* Cd2In2S5 (space group C2), (001) surface: an ML model of the study of adsorption in HSE06 (starting from r²SCAN's structures) HSE06 ΔE_ads(H) 0.9 eV
* film of Pt3Mg on a-SiO2: ML-DFT-r2SCAN (remark: a learned potential made the glass) work of separation W_sep without relaxation 1.1 J/m2
* K3Y2ScO6 (space group No. 12): ML-DFT-r2SCAN (remark: without LO-TO splitting) ω_max(Γ) 532 1/cm
* CeOS (space group No. 129), In atom occupying a S lattice site: ML-r²SCAN with HSE06 band edges (remark: further charges may be stable) (0/-1) acceptor level above the valence band 1.0 eV